Estimates, from a fitted model

Columns: ML-estimated forbidden gap [electronvolts]; ML-estimated static dielectric constant; ML-estimated thermal conductivity [W/(m K)]; ML-estimated formation enthalpy [eV atom⁻¹]
BeCa2P2: 1.82 15.1 3.42 -1.1
La2MgNi0.4Zn0.6O6: 2.11 23.1 3.48 -3.0
Sb0.5B0.5SI (Pnma): 2.11 16.8 0.96 -0.30
Sc0.3In0.7N0.87O0.1: 2.00 23.1 8.2 -0.8
PdCu2BaSe4: 0.93 14.2 0.85 -0.75
AgHg0.15Zn2.85TiTe4: 1.06 13.7 0.91 -0.52
Cs3VS2.8Se1.2: 2.17 7.4 0.63 -1.3
CuSrSO: 1.43 14.3 2.35 -1.7
LaLuAl2S6: 2.75 16.6 1.12 -1.9
BNiS: 0.90 15.2 15.3 -0.34
BaFe1.98Al0.02P4O14: 2.63 8.9 3.29 -2.5
HZrN2 (R-3m): 2.50 22.0 9.9 -1.1
Mn0.4Co1.6GeO4: 3.01 10.4 3.70 -1.7
Sr2.55Ca0.45LaTa3O12: 4.39 31.2 1.35 -3.4
Mg2GeS4: 3.15 9.2 2.12 -1.2
Al2Ge2Se5: 1.85 13.1 1.68 -0.69
YAgS2: 2.59 14.1 1.17 -1.6
Tl2SeI6: 1.22 15.4 0.433 -0.26
Zn0.05Cd0.95Cu2SiS4: 2.61 8.8 1.63 -0.66
Mn2.9Zn0.1O4: 2.18 12.6 4.40 -2.0
ZnHg3S2F4: 2.63 14.6 0.67 -1.4
Cd3Se2Mo0.94Cr0.06O10: 3.76 11.1 1.27 -1.4
Al0.15Ga0.85P: 2.30 10.9 26.7 -0.56
CdBr0.6Cl1.4: 5.19 8.6 1.32 -1.3
cadmium nitride: 0.41 18.9 6.5 0.25
AgSbPbSe3: 0.76 70 0.353 -0.31
Pb4Ta6Sr3O26: 3.05 33.2 1.91 -2.5
InAs0.83Sb0.17: 0.23 15.7 7.7 -0.26
CuIn0.7Ga0.3S2 (I-42d): 1.68 10.2 3.58 -0.65
BeScZn3AgS6: 2.78 10.6 1.07 -1.1
P0.5As0.5Se: 1.98 10.5 1.57 -0.12
Tl4P2S11: 2.31 14.9 0.76 -0.33